Within ML-r²SCAN, GaN (000-1) covered by TaB is found to have an interface energy of 1.79 J/m².
SrY2S4 (space group Fd-3m) was studied in ML-r²SCAN+rVV10, where its formation energy equals -2.40 eV per atom.